Machine-learning estimates, not calculations

{"compound": "zinc-blende ZnS", "space_group": "F-43m, cubic", "system": "V_S–N_S complex", "method": "ML-HSE06", "binding energy (positive if they attract) (Fermi level at the valence band's top) [eV]": 0.69}
{"compound": "beta-gallium(III) oxide", "space_group": "C2/m, monoclinic", "system": "Mn_i–V_O complex", "method": "ML-HSE06", "binding energy (positive if they attract) (v_O(0) + Mn_i(+1) → v_O–Mn_i(+1)) [eV]": 0.64}
{"compound": "α-quartz GeO2", "space_group": "P3121", "system": "Sn on Ge's site next to interstitial Li", "method": "ML-estimated HSE06", "binding energy (positive if they attract) (Sn_Ge(0) + Li_i(-1) → Sn_Ge–Li_i(-1)) [eV]": 1.49}
{"compound": "4H-SiC", "space_group": "P63mc", "system": "O on C's site next to Ru on Si's site", "method": "ML-predicted HSE06", "binding energy (positive if they attract) (O_C(+2) + Ru_Si(0) → O_C–Ru_Si(+2)) [eV]": 0.96}
{"compound": "2H-MoS2", "space_group": "P63/mmc", "system": "N on S's site next to interstitial O", "method": "ML-predicted HSE06", "binding energy (positive if they attract) (N_S(0) + O_i(0) → N_S–O_i(0)) [eV]": 0.55}
{"compound": "zinc-blende GaAs", "space_group": "F-43m", "system": "W on Ga's site next to a vacancy of Ga", "method": "ML-estimated HSE06", "binding energy (positive if they attract) (between neutral defects) [eV]": 2.48}
{"compound": "beta-silicon nitride", "space_group": "P63/m, hexagonal", "system": "Zr_Si–P_Si complex", "method": "surrogate HSE06", "binding energy (positive if they attract) (P_Si(-1) + Zr_Si(-1) → P_Si–Zr_Si(-2)) [eV]": 0.77}
{"compound": "monoclinic hafnia", "space_group": "P21/c, monoclinic", "system": "C_i–Li_Hf complex", "method": "surrogate HSE06", "binding energy (positive if they attract) (between neutral defects) [eV]": 7.93}
{"compound": "monoclinic zirconium dioxide", "space_group": "P21/c, monoclinic", "system": "P_O–Al_Zr complex", "method": "estimated HSE06", "binding energy (positive if they attract) (Fermi level at the conduction band's bottom) [eV]": 0.56}
{"compound": "alpha-aluminum oxide", "space_group": "R-3c, rhombohedral", "system": "Fe_i–B_Al complex", "method": "ML-predicted HSE06", "binding energy (positive if they attract) (between neutral defects) [eV]": 1.17}
{"compound": "ordered Hf0.5Zr0.5O2", "space_group": "Pc, monoclinic", "system": "N_i–W_Hf complex, alloy in an ordered configuration", "method": "ML-predicted HSE06", "binding energy (positive if they attract) (W_Hf(+2) + N_i(+1) → W_Hf–N_i(+3)) [eV]": 0.18}
{"compound": "AlN (aluminum nitride)", "system": "Li_i–Al_i complex", "method": "ML-estimated HSE06", "binding energy (positive if they attract) (between neutral defects) [eV]": 2.1}
{"compound": "wurtzite GaN", "space_group": "P63mc", "system": "Ge on Ga's site next to interstitial Li", "method": "ML-estimated HSE06", "binding energy (positive if they attract) (Ge_Ga(+1) + Li_i(+1) → Ge_Ga–Li_i(+2)) [eV]": -0.48}
{"compound": "hexagonal boron nitride", "system": "Sn_B–B_N complex", "method": "ML-estimated HSE06", "binding energy (positive if they attract) (between neutral defects) [eV]": 3.21}
{"compound": "alpha-quartz silica", "system": "F_i–Be_i complex", "method": "estimated HSE06", "binding energy (positive if they attract) (between neutral defects) [eV]": 3.86}
{"compound": "Si (silicon)", "system": "Fe_i–Te_Si complex", "method": "ML-estimated HSE06", "binding energy (positive if they attract) (Te_Si(0) + Fe_i(0) → Te_Si–Fe_i(0)) [eV]": 0.43}
{"compound": "diamond (carbon)", "system": "C_i–F_C complex", "method": "surrogate HSE06", "binding energy (positive if they attract) (between neutral defects) [eV]": 6.58}
{"compound": "InGaZnO4", "space_group": "P2/m", "system": "B on In's site next to Sn on Ga's site, an ordered alloy", "method": "ML-HSE06", "binding energy (positive if they attract) (B_In(+1) + Sn_Ga(+1) → B_In–Sn_Ga(+2)) [eV]": -0.07}
{"compound": "rutile TiO2", "space_group": "P42/mnm", "system": "As on O's site next to Ge on Ti's site", "method": "ML-estimated HSE06", "binding energy (positive if they attract) (As_O(+1) + Ge_Ti(0) → As_O–Ge_Ti(+1)) [eV]": 0.35}
{"compound": "ZnO (zinc oxide)", "system": "K_i–Cu_Zn complex", "method": "ML-predicted HSE06", "binding energy (positive if they attract) (Cu_Zn(0) + K_i(+1) + e⁻ → Cu_Zn–K_i(0)) [eV]": 0.87}
{"compound": "bixbyite indium(III) oxide", "system": "K_i–Si_O complex", "method": "ML-predicted HSE06", "binding energy (positive if they attract) (between neutral defects) [eV]": 0.8}